ML-r2SCAN predicts that Al₄AgP (#12) has a predicted band gap with SOC of 0.00 eV.